Within ML-r²SCAN, quasi-harmonic to first order, Y₄Se₇ (P4̄2m) is found to have a mean linear thermal expansion at 300 K by r2SCAN of 14.9 10⁻⁶/K.
Zn2(NbO4)Cl (C2/c) was studied in ML-DFT-r2SCAN, where its mean electron mass equals 1.58 electron masses.
amorphous In₂₃.₆Zn₁₃.₁Ga₂.₉Sn₂.₅O₅₇.₉ was studied in ML-r²SCAN+rVV10 (remark: a learned potential made the glass), where its Young's modulus equals 107 GPa.
WNb₃ (110) (Fm3̄m) was studied in ML-DFT-r2SCAN, where its adsorption energy of F by r2SCAN equals -2.07 eV.